CsAl5S8 (space group C2/m) by ML-r2SCAN meta-GGA → static εr 13.6